Estimated by a model fitted to DFT

{"formula": "SrMg2As2(10-11) [P-3m1] covered by ThGe(100) [Fm-3m]", "xc": "surrogate r2SCAN+rVV10", "remark": "this method failed a lab check: work of separation", "work of interfacial separation [J m⁻²]": 1.1}
{"formula": "Sr3SiO(010) [Pnma] covered by Hf2N2S(01-11) [P-3m1]", "xc": "surrogate r2SCAN+rVV10", "work of interfacial separation [J m⁻²]": 1.1}
{"formula": "CaO(100) [Fm-3m] covered by CaZn2P2(0001) [P-3m1]", "xc": "surrogate r2SCAN+rVV10", "work of interfacial separation [J m⁻²]": 1}
{"formula": "K(110) on SrMoO4(112) (scheelite structure)", "xc": "surrogate r2SCAN+rVV10", "remark": "this method failed a lab check: a work of adhesion's change between two substrates", "work of separation (WoS) [J m⁻²]": 0.6}
{"formula": "Ba3In2O6(001) [I4/mmm] covered by Sr3As4(110) [Fdd2]", "xc": "surrogate r2SCAN+rVV10", "work of interfacial separation [J m⁻²]": 0.8}
{"formula": "Pbam Y4C5(010) on P63/mmc Mg(0001)", "xc": "surrogate r2SCAN+rVV10", "work of interfacial separation [J m⁻²]": 1.7}
{"formula": "LaN(100) [Fm-3m] covered by Si(110) [Fd-3m]", "xc": "surrogate r2SCAN+rVV10", "work of interfacial separation [J m⁻²]": 1.6}
{"formula": "Cmcm CaTi2O4(001) on R-3m RbHoS2(10-14)", "xc": "surrogate r2SCAN+rVV10", "remark": "this method failed a lab check: work of separation", "work of interfacial separation [J m⁻²]": 1.1}
{"formula": "NbRh3(110) [Pm-3m] covered by LaPt2(100) [Fd-3m]", "xc": "surrogate r2SCAN+rVV10", "work of interfacial separation [J m⁻²]": 4.3}
{"formula": "Fm-3m Al(110) on Cmcm NiB(010)", "xc": "surrogate r2SCAN+rVV10", "work of interfacial separation [J m⁻²]": 2.7}
{"formula": "Ag2BaGeS4(110) [I-42m] covered by ZrGe(001) [Pnma]", "xc": "surrogate r2SCAN+rVV10", "remark": "this method failed a lab check: work of separation", "work of interfacial separation [J m⁻²]": 1.4}
{"formula": "Fe3Al(111) [Fm-3m] covered by Mn2Au(110) [I4/mmm]", "xc": "surrogate r2SCAN+rVV10", "work of interfacial separation [J m⁻²]": 3.2}
{"formula": "V3Si(111) [Pm-3n] covered by Sc2C(0001) [P-3m1]", "xc": "surrogate r2SCAN+rVV10", "work of interfacial separation [J m⁻²]": 3.1}
{"formula": "Pd7Se2(10-1) [P21/c] covered by ScS(100) [Fm-3m]", "xc": "surrogate r2SCAN+rVV10", "work of interfacial separation [J m⁻²]": 2.2}
{"formula": "CaSe(100) [Fm-3m] covered by CaZn2P2(0001) [P-3m1]", "xc": "surrogate r2SCAN+rVV10", "work of interfacial separation [J m⁻²]": 0.6}
{"formula": "TiN(100) [Fm-3m] covered by Fe(111) [Im-3m]", "xc": "surrogate r2SCAN+rVV10", "work of interfacial separation [J m⁻²]": 3.1}
{"formula": "ZrO2(100) [Pca21] covered by Ar(100) [Fm-3m]", "xc": "surrogate r2SCAN+rVV10", "work of interfacial separation [J m⁻²]": 0.2}
{"formula": "ZrTe(10-11) [P-6m2] covered by RuO2(100) [P42/mnm]", "xc": "surrogate r2SCAN+rVV10", "work of interfacial separation [J m⁻²]": 4.3}
{"formula": "I4/mmm Pt2Si(101) on Fm-3m Rb2PtCl6(100)", "xc": "surrogate r2SCAN+rVV10", "remark": "this method failed a lab check: work of separation", "work of interfacial separation [J m⁻²]": 0.4}
{"formula": "Ti3B4(001) [Immm] covered by Os(10-10) [P63/mmc]", "xc": "surrogate r2SCAN+rVV10", "work of interfacial separation [J m⁻²]": 4.8}
{"formula": "MnTe(0001) [P63/mmc] covered by Ir(111) [Fm-3m]", "xc": "surrogate r2SCAN+rVV10", "remark": "this method failed a lab check: work of separation", "work of interfacial separation [J m⁻²]": 2}
{"formula": "Pm-3m K3AuO(110) on I41/amd TiO2(101)", "xc": "surrogate r2SCAN+rVV10", "work of interfacial separation [J m⁻²]": 0.8}
{"formula": "TaTe4(100) [P4/mcc] covered by Nb3S4(10-10) [P63/m]", "xc": "surrogate r2SCAN+rVV10", "work of interfacial separation [J m⁻²]": 1}
{"formula": "As2Te3(001) [C2/m] covered by Bi2O2S(021) [Pnnm]", "xc": "surrogate r2SCAN+rVV10", "work of interfacial separation [J m⁻²]": 0.4}